Surrogate-model predictions

HgKPbSe4 (space group P-1) was studied in ML-r²SCAN+rVV10, where its conduction-band effective mass along c equals 0.48 m_0.

CoF3Rb (space group C2/m) was studied in ML-DFT-HSE06, where its optical index n equals 1.518.

Fe3Si (space group Immm) was studied in ML-DFT-r2SCAN, where its smallest principal Drude plasma energy ħω_p equals 5.41 eV.

As2Rb2Se9Sn (space group P21) was studied in ML-r²SCAN+rVV10, where its E_form (SOC) equals -0.53 eV per atom.

Within ML-DFT-r2SCAN, Ac2Hf3N6Y (space group C2/m) is found to have a lowest volume plasmon energy E_p of 2.3 eV.

Mg2MoN4Sr (space group Pmn21) was studied in ML-DFT-r2SCAN, where its maximum longitudinal piezoelectric voltage coefficient g_33* equals 72 mV m/N.

Within ML-r²SCAN+U, GaLa2NiO6 (space group P21/c) is found to have an E(next same-spin CB) − E(lowest CB) of 0.22 eV.

Ca2Cu7Al (space group P-4m2) was studied in ML-DFT-r2SCAN, where its bulk resistivity times mean free path along the axis where the product is largest equals 15.5 ×10⁻¹⁶ Ω m².